Surrogate-model predictions for real and hypothetical materials

[ML-r²SCAN+rVV10] C3H6LiClN4 (Pnma): distance to the next conduction band = 0.00 eV
[ML-r²SCAN+U] K₂O₉Si₄ (102̄) surface (P1̄, triclinic), from the bulk band edges: electron affinity = 1.08 eV
[ML-r²SCAN shifted to the HSE06 gap+SOC] K₂O₆PoTe (Fm3̄m, cubic): onset of direct absorption at 10 per μm = 3.16 eV
[ML-r²SCAN] MnS₂ (Pa3̄, cubic): vibrational free energy (200 K) = 22.3 meV/atom
[ML-r²SCAN+rVV10] CaGa₂Te₄ (Cccm, orthorhombic), absolute temperature 300 K: isochoric heat capacity = 1.29 MJ/(m³ K)
[ML-r²SCAN+rVV10] GeS₃Sc (P2₁/m, monoclinic): reflectance (633 nm) = 27.4 %
[ML-r²SCAN] MgSnZn₉Zr (P4/nmm, tetragonal): elastic constant (C11) = 127 GPa
[ML-r²SCAN] Cr₈Mg₇O₃₂Sr (Pnc2, orthorhombic), absolute temperature 300 K: heat capacity weighted anharmonic linewidth percent of frequency = 3.61
[ML-r²SCAN] AuCu₆Ga (P6̄m2, hexagonal): elastic constant (C33) = 262 GPa
[ML-r²SCAN shifted to the HSE06 gap] S₃SiSn (P2₁/m, monoclinic): Abbe number = 8.6
[ML-r²SCAN] NbPdTi (P3̄m1, trigonal): interband ε2 (2 eV) = 29.6
[ML-r²SCAN] Al₅LaRhSr (Imm2, orthorhombic): volume = 22.0 Å³ per atom
[ML-r²SCAN+rVV10] Sb₂Sn₂Y₅ (Cmce, orthorhombic): states at Fermi level = 0.64 per eV per atom
[ML-r²SCAN] Sc5Si3As (P63/mcm): volume = 19.3 Å³ per atom
[ML-r²SCAN] InCoSnPd6 (R-3c): interband ε2 (1 eV) = 46.4
[ML-r²SCAN] As₄Co₃Pd (Pm, monoclinic): elastic constant (C33) = 230 GPa
[ML-r²SCAN shifted to the HSE06 gap+SOC] Ca₂LaO₆Pa (P2₁/c, monoclinic): birefringence at 589 nm = 0.044
[ML-r²SCAN] Au₂InMo (Fm3̄m, cubic): sunlight absorbed by an opaque piece = 42.5 %
[ML-r²SCAN shifted to the HSE06 gap] CdF₈Rb₆ (Fm3̄m, cubic): direct absorption at 589 nm = 0.0 per μm
[ML-r²SCAN] Al₁₂Ga₃Zn (P4/mmm, tetragonal): interband ε2 (5 eV) = 1.22
[ML-r²SCAN] YRu5Al4 (P4/mmm): daylight through a 10 nm film = 48.4 %
[ML-HSE] KNaO₅SmTa (P4/nmm, tetragonal) (remark: 4f levels left out): predicted band gap with spin-orbit coupling = 5.07 eV
[ML-r²SCAN] InPt₁₂Sn₃ (P4/mmm, tetragonal): least unscreened plasma energy over polarisations = 1.83 eV
[ML-r²SCAN+U and HSE06] O₂₄Sn₁₁V (Pmm2, orthorhombic): size of hydrostatic d = 0.07 pC/N
[ML-r²SCAN] Ti4MnIn2Ga (P4/mmm): magnetisation = 0.020 T
[ML-r²SCAN+rVV10 shifted to the HSE06 gap] C₄H₇N₃O₅S (Cc, monoclinic): refractive index at long wavelengths = 1.69
[ML-r²SCAN+U shifted to the HSE06 gap] AgBa₂F₁₂Ir₃ (Pca2₁, orthorhombic): refractive index at 589 nm = 1.85
[ML-r²SCAN] Ge₆Y₄Zn₅ (P6̄m2, hexagonal): reflectance (450 nm) = 52.9 %
[ML-r²SCAN+SOC] O₂₀Si₄Sr₃TeZn₆ (C2/m, monoclinic): r2SCAN gap with the coupling = 3.46 eV
[ML-r²SCAN+rVV10] PdPtYZn (F4̄3m, cubic): states at Fermi level = 0.459 per eV per atom
[ML-r²SCAN+rVV10 with HSE06 band edges] Ruddlesden-Popper Ba₂ZrS₄(001)/orthorhombic CsPbBr₃(010) heterojunction: conduction offset (film less substrate) = -0.90 eV
[ML-r²SCAN] UMnSi (Pnma): reflectance (dip in reflectance) = 47.3 %